# Approximate values from a learned model for real and hypothetical materials

When Ca2V3O8 in C2/m is calculated with ML-r²SCAN+U, the average electron effective mass is 3.5 m_e.